Approximate values from a learned model for known or invented materials (not calculations):

Task: estimate the ML-r2SCAN+rVV10 result for P-3m1 Sm2O2Se(01-11) on Fm-3m HfC(100) (remark: this method failed a lab check).
Answer: work of separation W_sep 1.12 J m⁻²

Q: What does ML-r2SCAN+rVV10 give for the AlB₂(101̄1)/TiPtSn(100) interface (remark: this method failed a lab check)?
A: The work of separation W_sep is 2.27 J m⁻².

Task: estimate the ML-r2SCAN+rVV10 result for the ZrMo₂O₈(201̄)/TaON(100) interface (remark: this method failed a lab check).
Answer: work of separation W_sep 1.63 J m⁻²

Q: What does ML-r2SCAN+rVV10 give for the MoSe₂(0001)/orthorhombic NbSb₂(010) interface (remark: this method failed a lab check)?
A: The work of separation W_sep is 0.30 J m⁻².

Q: What does ML-r2SCAN+rVV10 give for the Ar(100)/AgAs₄(100) [P4₁2₁2] interface (remark: this method failed a lab check)?
A: The work of separation W_sep is 0.12 J m⁻².

Q: What does ML-r2SCAN+rVV10 give for the SiO₂(100) [P4₁2₁2]/ZrSiS(001) interface (remark: this method failed a lab check)?
A: The work of separation W_sep is 1.38 J m⁻².

Task: estimate the ML-r2SCAN+rVV10 result for the SrCaSn(100)/tetragonal PbTiO₃(100) interface (remark: this method failed a lab check).
Answer: work of separation W_sep 1.66 J m⁻²

Task: estimate the ML-r2SCAN+rVV10 result for the cubic NbN(100)/Os(101̄1) interface, coincidence cell 3 (remark: this method failed a lab check).
Answer: work of separation W_sep 3.95 J m⁻²

Q: What does ML-r2SCAN+rVV10 give for the AgGaS₂(101)/TaC(100) interface (remark: this method failed a lab check)?
A: The work of separation W_sep is 1.01 J m⁻².

Task: estimate the ML-r2SCAN+rVV10 result for the ZrMo₂(111)/In₄Sn₃O₁₂(001) interface (remark: this method failed a lab check).
Answer: work of separation W_sep 4.44 J m⁻²

Q: What does ML-r2SCAN+rVV10 give for I4/mmm Pt2Si(101) on Pmc21 ScAlN2(010) [wurtzite (10-10)] (remark: this method failed a lab check)?
A: The work of separation W_sep is 2.10 J m⁻².

Q: What does ML-r2SCAN+rVV10 give for the CaCO₃(101̄4)/LuPO₄(110) interface (remark: this method failed a lab check)?
A: The work of separation W_sep is 1.15 J m⁻².